Estimates, from a fitted model

# ML-estimated c-axis length [angstroms]; ML-estimated average volume per atom [Å³ per atom]; ML-estimated T_m [K]; ML-estimated bulk modulus B [GPa]; ML-estimated highest optical phonon frequency [cm-1]
P6₃/m Au₄.₁₁₄₅Cu₄.₁₁₄₅Pd₁.₆₂₅Sn₃.₁₄₆ 7.1 16.20 961 120 190
P6₃/mmc Y₀.₉₈Gd₀.₀₂ 7.3 33.2 1726 41 150
P4̄2m Ni₉Ag₉Se₁₆ 5.5 18.83 989 71 230
R3̄c Zn₀.₁Mg₀.₉CO₃ 16.6 9.39 1261 110 1500
I4₁/acd NiH₂Sr₂I₂BrO₂ 16.9 21.2 992 27 1800
I4/mmm SrGdBO4 8.9 13.13 1898 110 1300
P6₃/mmc Nb₂SB₀.₂₁C₀.₇₉ 13.0 13.87 2296 200 690
I4/mmm Ca₂PbAg₂(SO)₂ 15.6 18.14 1362 64 500
I4/mmm BiOSb 11.7 22.3 867 67 360
I4/mcm Fe₅Bi₂Br 8.4 17.89 1150 62 260
I4/mmm Sm1.4Fe0.6SO2 12.6 15.75 1888 110 570
P4₂/n NdIr₄Ge₄ 5.9 17.25 1766 170 300
P-3m1 Fe0.17Zr0.9Hf0.1S2 9.9 21.3 1644 57 370
I4₁/a La₀.₃Pr₀.₇AsO₄ 12.0 13.11 1699 130 820
P3̄m1 Eu₀.₉₅Rb₀.₀₅Mn₂As₂ 7.8 23.1 1572 46 230
P-31m Cu3FeC6N6 5.7 15.29 657 35 2100
R3̄m NaGdTe₂ 22.2 32.0 1517 30 160
P6₃/m Tm₂(SO₃)₃ 6.9 14.82 911 28 1200
I4/mmm NdPb₂Au₂ 10.2 24.5 1155 73 150
P4/nbm BaH₂Mg₁.₉Zn₀.₁O₄ 7.6 11.19 1248 68 2300
P6₃/m Na₁.₁₄Mg₁.₈₃Al₄.₇₄Si₁.₁₅₆₂Ge₀.₀₇₃₈O₁₂ 10.4 11.25 1764 120 1000
I4/mmm Cd₀.₂₅Ca₀.₇₅Cu₁.₈₆P₂ 13.1 16.11 1315 90 380
P6₃/m Tb₃Rh₂C₆ 7.9 13.84 1930 150 1300
R3̄ Rb₃GaH₆ 10.0 19.28 647 13 1700